Properties predicted by machine learning for possibly hypothetical materials (not calculations)

| crystal | space group | method | E<sub>g</sub> (r2SCAN+SOC) [eV] |
|---|---|---|---|
| KNbO2F2 | P21/m | ML-r²SCAN+SOC | 3.46 |
| Ca3Si2O7 | I4/mmm | ML-r²SCAN+SOC | 4.85 |
| K<sub>2</sub>HfF<sub>6</sub> (potassium hafnium fluoride) | No. 164 | ML-r²SCAN+SOC | 8.02 |
| K<sub>8</sub>Rb<sub>4</sub>Bi<sub>6</sub>O<sub>15</sub> | No. 2 | ML-r²SCAN+SOC | 2.92 |
| KTlMg<sub>2</sub>F<sub>6</sub> | No. 225 | ML-r²SCAN+SOC | 5.22 |
| C<sub>11</sub>H<sub>14</sub>FN<sub>3</sub>O<sub>3</sub>S | No. 2 | ML-r²SCAN+SOC | 3.33 |
| Cd5TeS4 | P3m1 | ML-r²SCAN+SOC | 0.18 |
| BaCa2WN4 | Pbca | ML-r²SCAN+SOC | 2.94 |